Learned estimates of DFT results for possibly hypothetical materials (not simulated directly)

CaLa2In3 (P213)
functional: ML-r²SCAN
E_f: -0.61 eV atom⁻¹

hexagonal Ho3As2S (21-30) surface (P6_3/mmc)
functional: ML-r²SCAN
electron work function: 3.15 eV

tetragonal EuZn2Al2 (1 1 0) surface (I4/mmm)
functional: ML-r²SCAN
surface energy: 1.20 J m⁻²

monoclinic Ti2Al2V2CuAu (1 0 0) surface (P2_1/m)
functional: ML-RPBE
energy of adsorption of OH (GGA-RPBE): -1.48 eV

P63/mmc C(0001) on P3121 Se(10-10)
functional: ML-r2SCAN+rVV10 with HSE06 band edges
remark: this method failed a lab check
n-type SBH: 0.74 eV

melt-quenched amorphous lead germanium yttrium oxide (Pb0.42Ge0.41Y0.17O1.495)
functional: ML-r2SCAN+rVV10
remark: a learned potential made the glass
elastic modulus (E): 46.8 GPa

YB4(100) [P4/mbm]/ScPt(110) [Pm-3m]
functional: ML-r2SCAN+rVV10
remark: this method failed a lab check
ideal work of separation: 2.65 J m⁻²

monoclinic hafnium tetrafluoride (HfF4) (P2_1/c)
functional: ML-GW (G₀W₀@r2SCAN)
estimated bandgap: 10.64 eV

rhombohedral Sr9Li3Mg2V3O20 (R-3c)
functional: ML-r²SCAN
me*: 9.2 m_e

TiS3 (P-1), As on S's site
functional: ML-DD-RSH-CAM
remark: further charges may be stable
E(−/0) - E_VBM: 0.74 eV

orthorhombic ZnInTe (Amm2)
functional: ML-r2SCAN+rVV10
shear modulus G: 16.9 GPa

TiS2/monolayer BiOBr junction
functional: ML-r2SCAN+rVV10
unrelaxed W_sep: 0.23 J m⁻²

CaRh2RuO6 (R3)
functional: ML-r²SCAN
estimated bandgap: 0.20 eV

triclinic Mn3Ga3Co24GeB6 (P-1)
functional: ML-r²SCAN
E_f: -0.14 eV atom⁻¹

CsLiTiS3 (Cmcm), (010) surface
functional: ML-r²SCAN
ionization potential: 3.30 eV

melt-quenched amorphous SiScON (18.8 at.% Si, 18.8 at.% Sc, 55.5 at.% O and 6.9 at.% N)
functional: ML-HSE06
remark: a learned potential made the glass
estimated Eg (with band tails): 4.70 eV

hexagonal TmCo2Ge2 (P-62c)
functional: ML-r²SCAN
plasma frequency: 2.31 eV

Bi3Ba in contact with HfO2
functional: ML-r²SCAN
remark: a learned potential made the glass
rigid work of separation: 1.40 J m⁻²

monoclinic Ba5Ti22CrO49 (C2/m)
functional: ML-r2SCAN+U and HSE06
electronic part of the relative permittivity (εel): 4.75

Cs2Rb3Ba5Y5Cl30 (P-1)
functional: ML-r2SCAN+rVV10
estimated bandgap: 5.13 eV

tetragonal Rb8Mg16Ga7BiTe32 (1 0 0) surface (I-42m)
functional: ML-r²SCAN
surface energy: 0.30 J m⁻²

SrAl2Ge2O8 (P-3)
functional: ML-r²SCAN
bulk modulus K: 93 GPa

GaAs–In0.5Ga0.5As0.8125P0.1875 heterointerface on a (001) GaAs substrate
functional: ML-HSE06 + spin-orbit coupling
remark: this method failed a lab check
ΔEv (GaAs relative to In0.5Ga0.5As0.8125P0.1875): -0.08 eV

amorphous Ge58Nb42 oxide
functional: ML-r2SCAN with HSE06's shift
remark: a learned potential made the glass; this method failed a lab check
estimated Tauc optical gap: 4.66 eV

Zr2AlGe3 (Pnma)
functional: ML-r²SCAN
shear modulus G: 73 GPa

K2LiNbO4 (P2/c), (010) surface
functional: ML-r²SCAN
ionization potential: 3.86 eV

tetragonal PbSi9O20 (I-4)
functional: ML-HSE06
electronic part of the relative permittivity (εel): 2.26

monoclinic CuCoBS3 (Cm), cobalt on the copper site
functional: ML-HSE06
remark: further charges may be stable
E(0/+) - E_VBM: 0.81 eV

Pt3Ir on amorphous HfO2 with 2 O/nm² between them
functional: ML-r²SCAN
remark: a learned potential made the glass; this method failed a lab check
effective work function of the metal on the dielectric: 5.50 eV

orthorhombic FeSn7Sb7Rh16Au (1 0 2) surface (Pmc2_1)
functional: ML-r2SCAN+rVV10
electron work function: 4.67 eV

SrPt2P2 (P21/c), (010) surface
functional: ML-r2SCAN+rVV10
electron work function: 3.99 eV

triclinic LiZnF3 (P1), at T = 300 K
functional: ML-r²SCAN
lattice contribution to thermal conductivity in the isotopically pure limit: 3.3 W/m-K